Estimates from a network trained on simulations (not simulated directly).

1. Ru(0001)/ZrO2-terminated BaZrO3(001) (cubic perovskite type) stack: ML-r2SCAN+rVV10 with HSE06 band edges Schottky barrier to the conduction band 1.8 eV
2. V(110)/SiO2(111) (α-cristobalite structure) stack: ML-r2SCAN+rVV10 with HSE06 band edges Schottky barrier to the conduction band 3.7 eV
3. Cu(001)/LaInO3(001) (orthorhombic perovskite type) stack: ML-r2SCAN+rVV10 with HSE06 band edges Schottky barrier to the conduction band 1.5 eV
4. AgMg(110)/ZrO2(001) (baddeleyite structure) stack: ML-r2SCAN+rVV10 with HSE06 band edges Schottky barrier to the conduction band 0.8 eV
5. Fe(110)/Sr-terminated SrHfO3(101) (orthorhombic perovskite type) stack: ML-r2SCAN+rVV10 with HSE06 band edges Schottky barrier to the conduction band 2.0 eV
6. Au(111)/Y2SiO5(001) (X2 oxyorthosilicate type) stack: ML-r2SCAN+rVV10 with HSE06 band edges Schottky barrier to the conduction band 4.2 eV
7. Ag(111) on YTaO4(−111) (M′-fergusonite structure): ML-r2SCAN+rVV10 with HSE06 band edges Schottky barrier to the conduction band 1.7 eV
8. Bi(0001)/LaAlO3(10−10) (rhombohedral perovskite type) stack: ML-r2SCAN+rVV10 with HSE06 band edges Schottky barrier to the conduction band 2.0 eV